ML-r²SCAN+rVV10 with HSE06 band edges predicts that Cr(110) on CaZrO3(001) (orthorhombic perovskite structure) has an electron barrier of 1.05 eV. ML-r²SCAN+rVV10 with HSE06 band edges predicts that V(110) on Li2CO3(001) (zabuyelite structure) has an electron barrier of 2.58 eV. ML-r²SCAN+rVV10 with HSE06 band edges predicts that Hf(0001) on GaN(10−10) (wurtzite structure) has an electron barrier of 0.89 eV. ML-r²SCAN+rVV10 with HSE06 band edges predicts that Cu(111) on TiO2(100) (rutile structure) has an electron barrier of 0.28 eV. ML-r²SCAN+rVV10 with HSE06 band edges predicts that Mo(110) on BiOCl(001) (matlockite structure) has an electron barrier of -0.10 eV. ML-r²SCAN+rVV10 with HSE06 band edges predicts that NiAl(110) on YAlO3(001) (orthorhombic perovskite structure) has an electron barrier of 3.33 eV. ML-r²SCAN+rVV10 with HSE06 band edges gives Nb(110) on BaF2(111) (fluorite structure) an electron barrier of 2.29 eV. ML-r²SCAN+rVV10 with HSE06 band edges predicts that Ni(001) on CaWO4(001) (scheelite structure) has an electron barrier of 1.37 eV. ML-r²SCAN+rVV10 with HSE06 band edges gives Pd(001) on Si3N4(0001) (α-silicon nitride structure) an electron barrier of 4.35 eV. ML-r²SCAN+rVV10 with HSE06 band edges predicts that Ag(001) on PbWO4(001) (scheelite structure) has an electron barrier of 1.09 eV. ML-r²SCAN+rVV10 with HSE06 band edges predicts that Cr(110) on KCl(110) (rock salt structure) has an electron barrier of 1.65 eV. ML-r²SCAN+rVV10 with HSE06 band edges predicts that Pd(111) on CaO(001) (rock salt structure) has an electron barrier of 3.23 eV. ML-r²SCAN+rVV10 with HSE06 band edges gives Mg(0001) on YF3(111) (β-YF3 structure) an electron barrier of 2.83 eV. ML-r²SCAN+rVV10 with HSE06 band edges gives Tl(0001) on CaO(001) (rock salt structure) an electron barrier of 2.72 eV. ML-r²SCAN+rVV10 with HSE06 band edges predicts that W(110) on MgO(110) (rock salt structure) has an electron barrier of 2.55 eV. ML-r²SCAN+rVV10 with HSE06 band edges gives Ru(0001) on MgSiN2(100) (β-NaFeO2 structure) an electron barrier of 3.22 eV. ML-r²SCAN+rVV10 with HSE06 band edges gives Ti(0001) on Mg-ended KMgF3(001) (cubic perovskite structure) an electron barrier of 3.09 eV. ML-r²SCAN+rVV10 with HSE06 band edges predicts that Re(0001) on NaTaO3(010) (orthorhombic perovskite structure) has an electron barrier of 0.34 eV. ML-r²SCAN+rVV10 with HSE06 band edges gives Fe(110) on K-terminated KMgF3(001) (cubic perovskite structure) an electron barrier of 4.22 eV. ML-r²SCAN+rVV10 with HSE06 band edges predicts that Cu(111) on CaTiO3(001) (orthorhombic perovskite structure) has an electron barrier of 0.26 eV. ML-r²SCAN+rVV10 with HSE06 band edges gives Cr(110) on MgO(110) (rock salt structure) an electron barrier of 2.53 eV. ML-r²SCAN+rVV10 with HSE06 band edges predicts that Pd(001) on Sn-terminated CaSnO3(010) (orthorhombic perovskite structure) has an electron barrier of 1.91 eV. ML-r²SCAN+rVV10 with HSE06 band edges gives Au(001) on SrMoO4(001) (scheelite structure) an electron barrier of 1.52 eV. ML-r²SCAN+rVV10 with HSE06 band edges predicts that Ir(001) on Si3N4(10−10) (α-silicon nitride structure) has an electron barrier of 4.21 eV.